BaUSiO6 (P42/m) was studied in ML-r²SCAN, where its shear modulus equals 31.5 GPa.